To the reader: each result here is what a machine-learned model estimates the named functional would give, not a calculation or measurement. Some random noise has been added.

According to ML-estimated HSE06, the binding energy (positive if they attract) (between neutral defects) for the (La_Ge + Zn_Ge) complex in Ge equals about 1.3 eV.
Here the interfacial segregation energy for a single ruthenium interstitial where Na meets Si (110) (remark: an idealized interface) is given by ML-estimated r2SCAN as -2.1 eV.
The predicted interface segregation energy (lowest-energy interface site minus semiconductor bulk site) for a single nitrogen interstitial at the V₃B₂/SiGe (001) interface (remark: an idealized interface), using ML-estimated r2SCAN, is -2.18 eV.
Going by ML-estimated r2SCAN, the segregation energy (dopant energy at the best interface site minus that inside the semiconductor) for an interface between ZrGe and Ge (001) containing a single fluorine interstitial (remark: an idealized interface) should be -1.6 eV.
For reference, the ML-estimated HSE06 binding energy (positive if they attract) (between neutral defects) for a defect pair of a substitutional H impurity at the O site and Co at an interstitial site in α-tin monoxide is 1.32 eV.
With the ML-estimated r2SCAN functional, the relaxed work of adhesion for In (101) on Sr-terminated cubic perovskite-type SrVO₃ (001) with manganese at a dose of 8.2e14 cm^-2 where the two meet (remark: not checked against measurements) works out to about 0.6 J m⁻².
Going by ML-estimated r²SCAN+rVV10, the relaxed adhesion energy (work per area to split the interface, minimized over which surface keeps the impurity) for an interface holding carbon impurities at 6.3e14 cm⁻² between Ir (111) and ruthenium diboride-type OsB₂ (210) (remark: this method has passed no lab check, and failed one on pairs that react) should be 3.1 J m⁻².
Note on the (Ba_Si + Mn_i) complex in diamond cubic elemental silicon (Fd-3m): binding energy of the complex (energy cost of separating the pair) for neutral pair from neutral constituents with ML-estimated HSE06 is 2.2 eV.
For a system consisting of tellurium occupying one Ge site at the interface between NiGe (MnP type) and Ge (111) (remark: an idealized interface), the ML-estimated r2SCAN best-site segregation energy is -2.04 eV.
According to ML-estimated r²SCAN+rVV10, the interfacial work of separation for Au (111)/rock salt-type NbN (001) with silicon at a coverage of 0.81 ML between film and substrate (remark: this method has passed no lab check, and failed one on pairs that react) equals 2.02 J m⁻².
Our ML-estimated HSE06 estimate of the E_bind (neutral defects, energy released on pairing) for a Ni interstitial adjacent to Si on the Te site (Ni_i–Si_Te) in ZnTe (F-43m, #216) is 2.37 eV.
Modelling an interface between a-Si₀.₇Ge₀.₃O₂ and Si (001) containing the hafnium interstitial (remark: an idealized interface; a learned potential made the glass) with ML-estimated r2SCAN, one finds that the interface segregation energy is -3.36 eV.
